Estimated by a model fitted to DFT

When the silver–oxygen complex (Ag_Hf–O_i) in monoclinic HfO2 (P2_1/c) is calculated with surrogate HSE06, the pairing energy (energy cost of separating the pair) for Fermi level at the host's own trapped hole's level is 0.26 eV.
When the carbon–fluorine complex (C_Ga–F_i) in wurtzite GaN is calculated with surrogate HSE06, the pairing energy (energy cost of separating the pair) for C_Ga⁺¹ + F_i⁺¹ → (C_Ga-F_i)⁺² is 1.43 eV.
When the gallium–phosphorus complex (GaIn–PIn) in zinc-blende InP (F-43m) is calculated with ML-estimated HSE06, the pairing energy (energy cost of separating the pair) for Fermi level at the conduction band minimum is 0.09 eV.
We ran surrogate HSE06 on the niobium–beryllium complex (Nb_In–Be_i) in CuAu-I ordered In0.5Ga0.5As (an ordered alloy) and found that its pairing energy (energy cost of separating the pair) for Nb_In⁰ + Be_i⁺² + 2 e⁻ → (Nb_In-Be_i)⁰ is 0.43 eV.
When Nb on Ca's site next to a vacancy of Ca in CaF2 (Fm-3m) is calculated with ML-HSE06, the pairing energy (energy cost of separating the pair) for Nb_Ca⁻¹ + V_Ca⁻² → (Nb_Ca-V_Ca)⁻³ is -0.52 eV.
We ran surrogate HSE06 on the tungsten–vacancy complex (WZr–VHf) in monoclinic ordered Hf0.5Zr0.5O2 (Pc) (an ordered alloy) and found that its pairing energy (energy cost of separating the pair) for neutral pair from neutral constituents is 4.29 eV.
We ran ML-estimated HSE06 on the potassium–lithium complex (KAl–LiAl) in alpha-Al2O3 (R-3c) and found that its pairing energy (energy cost of separating the pair) for neutral pair from neutral constituents is 2.63 eV.
When the antimony–tungsten complex (SbB–WB) in cubic BN is calculated with ML-predicted HSE06, the pairing energy (energy cost of separating the pair) for Fermi level at the conduction band minimum is 1.68 eV.
We ran ML-predicted HSE06 on Nb on Zr's site next to Ta on Zr's site in monoclinic ZrO2 (P21/c) and found that its pairing energy (energy cost of separating the pair) for Nb_Zr⁰ + Ta_Zr⁺¹ → (Nb_Zr-Ta_Zr)⁺¹ is 0.06 eV.
We ran estimated HSE06 on the zinc–nitrogen complex (Zn_Al–N_i) in wurtzite AlN (P6_3mc) and found that its pairing energy (energy cost of separating the pair) for Zn_Al⁰ + N_i⁺² → (Zn_Al-N_i)⁺² is 1.82 eV.
We ran ML-predicted HSE06 on the indium–yttrium complex (InGe–YGe) in Ge-I and found that its pairing energy (energy cost of separating the pair) for In_Ge⁻¹ + Y_Ge⁻¹ + h⁺ → (In_Ge-Y_Ge)⁻¹ is -0.07 eV.
We ran estimated HSE06 on the gallium–magnesium complex (GaO–MgSr) in tetragonal TiSrO3 (I4/mcm) and found that its pairing energy (energy cost of separating the pair) for neutral pair from neutral constituents is 0.67 eV.
When the molybdenum–tellurium complex (MoGa–TeO) in beta-Ga2O3 (C2/m) is calculated with ML-estimated HSE06, the pairing energy (energy cost of separating the pair) for Mo_Ga⁺³ + Te_O⁺² → (Mo_Ga-Te_O)⁺⁵ is -1.26 eV.
We ran estimated HSE06 on the phosphorus–nitrogen complex (P_Si–N_i) in alpha-quartz SiO2 and found that its pairing energy (energy cost of separating the pair) for Fermi level in the middle of the gap is 2.05 eV.
When the vacancy–copper complex (V_O–Cu_i) in B4 ZnO is calculated with ML-predicted HSE06, the pairing energy (energy cost of separating the pair) for V_O⁺² + Cu_i⁺¹ → (V_O-Cu_i)⁺³ is -0.65 eV.
When the sulfur–carbon complex (S_As–C_i) in zinc-blende AlAs (F-43m) is calculated with ML-HSE06, the pairing energy (energy cost of separating the pair) for Fermi level at the valence band maximum is -0.28 eV.
We ran estimated HSE06 on Br on Se's site next to In on Zn's site in zinc-blende ZnSe (F-43m) and found that its pairing energy (energy cost of separating the pair) for neutral pair from neutral constituents is -0.04 eV.
We ran ML-HSE06 on the potassium–titanium complex (KGa–TiGa) in zinc-blende GaAs (F-43m) and found that its pairing energy (energy cost of separating the pair) for neutral pair from neutral constituents is 0.83 eV.
We ran ML-predicted HSE06 on Hf on W's site next to Mo on W's site in 2H-WSe2 (P63/mmc) and found that its pairing energy (energy cost of separating the pair) for Fermi level at the conduction band minimum is -0.14 eV.
We ran ML-HSE06 on the selenium–selenium complex (SeN–SeN) in beta-Si3N4 (P6_3/m) and found that its pairing energy (energy cost of separating the pair) for Se_N⁺¹ + Se_N⁺¹ → (Se_N-Se_N)⁺² is -0.54 eV.
We ran ML-predicted HSE06 on Sn on In's site next to Ta on Ga's site in InGaZnO4 (P2/m) (an ordered alloy) and found that its pairing energy (energy cost of separating the pair) for Sn_In⁺¹ + Ta_Ga⁺² → (Sn_In-Ta_Ga)⁺³ is -0.5 eV.
We ran ML-predicted HSE06 on the nickel–hydrogen complex (Ni_Sc–H_i) in bixbyite Sc2O3 and found that its pairing energy (energy cost of separating the pair) for Ni_Sc⁻² + H_i⁻¹ → (Ni_Sc-H_i)⁻³ is -0.11 eV.
When the barium–manganese complex (Ba_Ge–Mn_i) in zinc-blende Si0.5Ge0.5 (F-43m) (an ordered alloy) is calculated with ML-predicted HSE06, the pairing energy (energy cost of separating the pair) for neutral pair from neutral constituents is 1.4 eV.
We ran ML-estimated HSE06 on the indium–copper complex (In_Y–Cu_i) in C-type Y2O3 and found that its pairing energy (energy cost of separating the pair) for In_Y⁰ + Cu_i⁺² → (In_Y-Cu_i)⁺² is 0.37 eV.